Machine-learning estimates, not calculations

We ran ML-r2SCAN+rVV10 on Nb2Se3(10-1) deposited on ZrPtGe(001) and found that its work of separation W_sep is 1.13 J/m².

We ran ML-r2SCAN+rVV10 on NbP(101) deposited on ZnSe(110) (remark: this method failed a lab check: work of separation) and found that its work of separation W_sep is 1.07 J/m².

We ran ML-r2SCAN+rVV10 on TiB2(10-12) deposited on FeAl3Si2(100) and found that its work of separation W_sep is 3.36 J/m².

When TiO2(112) (I4_1/amd) deposited on NaCl(110) is calculated with ML-r2SCAN+rVV10, the work of separation W_sep is 0.32 J/m².

We ran ML-r2SCAN+rVV10 on TmTl(111) deposited on Ta5N6(0001) and found that its work of separation W_sep is 3.2 J/m².

We ran ML-r2SCAN+rVV10 on FeGa3(101) deposited on YNiBi(110) and found that its work of separation W_sep is 2.27 J/m².

When I4/m Nb5Te4(110) on R3c LiTaO3(11-20) is calculated with ML-r2SCAN+rVV10 (remark: this method failed a lab check: work of separation), the work of separation W_sep is 0.78 J/m².

We ran ML-r2SCAN+rVV10 on WSi2(110) deposited on BP(110) (remark: this method failed a lab check: work of separation) and found that its work of separation W_sep is 2.37 J/m².

We ran ML-r2SCAN+rVV10 on BaZrO3(100) deposited on Ag3PO4(100) and found that its work of separation W_sep is 1.63 J/m².

We ran ML-r2SCAN+rVV10 on ScPd3(111) deposited on β-MoTe2(001) and found that its work of separation W_sep is 1.45 J/m².

We ran ML-r2SCAN+rVV10 on Cu(100) deposited on Nb4N5(100) and found that its work of separation W_sep is 2.1 J/m².

We ran ML-r2SCAN+rVV10 on TaSi2(10-10) deposited on Ti3AlC2(0001) and found that its work of separation W_sep is 4.09 J/m².

We ran ML-r2SCAN+rVV10 on Pa(110) deposited on BaAg5(0001) and found that its work of separation W_sep is 2.49 J/m².

When P21/m TaSe3(10-2) on Fm-3m Ag(110) is calculated with ML-r2SCAN+rVV10, the work of separation W_sep is 1.01 J/m².

We ran ML-r2SCAN+rVV10 on Al(111) deposited on BaAgSb(10-10) (remark: this method failed a lab check: work of separation) and found that its work of separation W_sep is 1 J/m².

When F-43m SiGe(110) on Pnnm FeSe2(101) is calculated with ML-r2SCAN+rVV10, the work of separation W_sep is 1.5 J/m².

We ran ML-r2SCAN+rVV10 on Sb(0001)/fluorite-structured CeO2(110) (remark: this method failed a lab check: a work of adhesion's change between two substrates) and found that its work of separation W_sep is 0.4 J/m².

We ran ML-r2SCAN+rVV10 on BaCl2(100) deposited on V2O5(001) and found that its work of separation W_sep is 0.25 J/m².

When Ru5Si3(110) deposited on Ca(110) is calculated with ML-r2SCAN+rVV10, the work of separation W_sep is 3 J/m².

We ran ML-r2SCAN+rVV10 on Co2AlSi2(11-20) deposited on HoHg(111) and found that its work of separation W_sep is 2.63 J/m².

When CoAl(110) deposited on Mo2N(001) is calculated with ML-r2SCAN+rVV10, the work of separation W_sep is 3.38 J/m².

We ran ML-r2SCAN+rVV10 on HoMg(110) deposited on SrAg5(11-21) and found that its work of separation W_sep is 2.01 J/m².

When Ni3Si(100) deposited on In(001) is calculated with ML-r2SCAN+rVV10, the work of separation W_sep is 3.33 J/m².

When CuAu3(100) deposited on ThCl4(001) is calculated with ML-r2SCAN+rVV10 (remark: this method failed a lab check: work of separation), the work of separation W_sep is 0.54 J/m².

We ran ML-r2SCAN+rVV10 on TiB(001) deposited on Pt2Si(112) and found that its work of separation W_sep is 3.71 J/m².

When HoHg(110) deposited on KHgF3(110) is calculated with ML-r2SCAN+rVV10 (remark: this method failed a lab check: work of separation), the work of separation W_sep is 3.91 J/m².

When Ag3Sn(001) deposited on TaC(100) is calculated with ML-r2SCAN+rVV10, the work of separation W_sep is 1.44 J/m².

When Pd2Si(10-10) deposited on Pt(111) is calculated with ML-r2SCAN+rVV10, the work of separation W_sep is 3.9 J/m².

When ZnSnP2(110) deposited on BaSnO3(110) is calculated with ML-r2SCAN+rVV10, the work of separation W_sep is 1.48 J/m².

When Pm-3n Nb3Te(110) on Pm-3m FeRh(111) is calculated with ML-r2SCAN+rVV10, the work of separation W_sep is 4.73 J/m².

When TiW(111) [bcc (111)] deposited on Au(111) is calculated with ML-r2SCAN+rVV10, the work of separation W_sep is 3.94 J/m².

When Fm-3m Au(110) on P63/mmc CuS(0001) is calculated with ML-r2SCAN+rVV10, the work of separation W_sep is 1.53 J/m².